Neural-network predictions for materials that may not exist:

Crystal	Space group	Method	C_abs/V of a small sphere in water (400–700 nm) [μm²/μm³]
Cs2Gd2Bi2S	I4/mmm	ML-r2SCAN+rVV10	12.3
Y4ScZn5	P21/m, monoclinic	ML-DFT-r2SCAN	16.2
Sr2Ag4Al3Ge	P-4m2, tetragonal	ML-DFT-r2SCAN	29.2
Mg2NiRuSb2	Ibam, orthorhombic	ML-DFT-r2SCAN	14.2
Cr2Al3	I4/mmm, tetragonal	ML-DFT-r2SCAN	9.4
La2Ir5B4	Fmmm, orthorhombic	ML-DFT-r2SCAN	12.8
Ac2Al2Ag2PdAu2	C2/m, monoclinic	ML-DFT-r2SCAN	24.5
Sc6Ti2P3Se	P1	ML-DFT-r2SCAN	16.9
Ge4Cu3	Cm	ML-DFT-r2SCAN	10.9
Nb3Ga	I4/mmm, tetragonal	ML-DFT-r2SCAN	10.5
Th5Co19B6	P6/mmm, hexagonal	ML-DFT-r2SCAN	12.6
Zr6IrAs2	P-62m, hexagonal	ML-DFT-r2SCAN	14.8
NbSb	P-6m2, hexagonal	ML-DFT-r2SCAN	10.4
InMg5Au2	Immm, orthorhombic	ML-DFT-r2SCAN	10.9
U3Pt20Zn6	Fm-3m, cubic	ML-DFT-r2SCAN	12.9
Nb15In	Pm-3m, cubic	ML-DFT-r2SCAN	13.4